# Estimates from a network trained on simulations

When Ge₉Si₅ in R32 is calculated with ML-DFT-r2SCAN, the energy of formation is 0.0 eV/atom.

We ran ML-DFT-PBEsol on the (110) surface of TiTaVO₇ in P2₁3 and found that its surface energy is 0.8 J/m2.

When cubic cadmium fluoride (111) contacted by cubic scandium trialuminide (100), fit 3 is calculated with ML-r²SCAN+rVV10 with HSE06 band edges (remark: this method failed a lab check), the electron barrier is 0.1 eV.

When the (0001) surface of CuAuTa₂Se₅ in P3m1 is calculated with ML-r²SCAN+rVV10, the surface energy is 0.4 J/m2.

When cubic yttrium sesquicarbide (100)/hexagonal boron nitride (0001) is calculated with ML-r²SCAN+rVV10 (remark: this method failed a lab check), the work of separation is 0.4 J/m².

When ZnCN₂ in I4̄2d is calculated with ML-r²SCAN+rVV10, the energy of formation is -0.2 eV/atom.

We ran ML-DFT-r2SCAN on Mg₂Sc₂BeS₆ in Cmc2₁ (remark: without LO-TO splitting) and found that its top optical phonon is 529 cm-1.

When C₄H₅DyN₂O₇Mo in P2₁/c is calculated with ML-r²SCAN+rVV10, the energy of formation is -1.3 eV/atom.